Estimated by a model fitted to DFT

β-Ga2O3 (space group C2/m), Hf on Ga's site next to interstitial C by estimated HSE06 (remark: shallow levels aren't counted) => (2+/+) double donor level above the valence band 2.74 eV
monoclinic HfO2 (space group P21/c), Ag on Hf's site next to W on Hf's site by ML-HSE06 (remark: shallow levels aren't counted) => (2+/+) double donor level above the valence band 0.46 eV
4H-SiC, Ti_Si-Ru_Si complex by estimated HSE06 (remark: shallow levels aren't counted) => (+/0) donor level above the valence band 1.53 eV
beta-Si3N4, Y_Si-O_N complex by ML-estimated HSE06 (remark: shallow levels aren't counted) => (0/2−) transition level above the valence band 4.71 eV
alpha-Al2O3, Ti_Al-Li_Al complex by ML-HSE06 (remark: shallow levels aren't counted) => (−/2−) double acceptor level above the valence band 5.17 eV
zinc-blende AlAs (space group F-43m), Sb_Al-Lu_Al complex by estimated HSE06 (remark: shallow levels aren't counted) => (2+/+) double donor level above the valence band 1.04 eV
c-In2O3, Cu_i-Hf_In complex by ML-estimated HSE06 (remark: shallow levels aren't counted) => (3+/2+) triple donor level above the valence band 1.02 eV
zinc-blende GaAs (space group F-43m), As on Ga's site next to a vacancy of Ga by ML-estimated HSE06 (remark: shallow levels aren't counted) => (+/0) donor level above the valence band 0.09 eV
monoclinic ZrO2, V_Zr-V_Zr complex by ML-estimated HSE06 (remark: shallow levels aren't counted) => (−/2−) double acceptor level above the valence band 1.79 eV
wurtzite AlN (space group P63mc), Se on N's site next to a vacancy of N by ML-estimated HSE06 (remark: shallow levels aren't counted) => (+/0) donor level above the valence band 3.98 eV
rutile TiO2, H_i-Zn_Ti complex by ML-HSE06 (remark: shallow levels aren't counted) => (+/−) transition level above the valence band 0.58 eV
A-type La2O3, Se_O-Ge_La complex by estimated HSE06 (remark: shallow levels aren't counted) => (5+/3+) transition level above the valence band 1 eV